ML-r2SCAN+rVV10 predicts that amorphous Sn0.53In0.34Ta0.13O1.895 (remark: a learned potential made the glass) has an E-modulus of 118 GPa. ML-r2SCAN+rVV10 gives amorphous Mg42Si33B25 oxide (remark: a learned potential made the glass) an E-modulus of 81 GPa. ML-r2SCAN+rVV10 gives amorphous Sb0.19Se0.81 (remark: a learned potential made the glass) an E-modulus of 16 GPa. ML-r2SCAN+rVV10 predicts that amorphous Zn0.8In0.2Ox (remark: a learned potential made the glass) has an E-modulus of 94 GPa.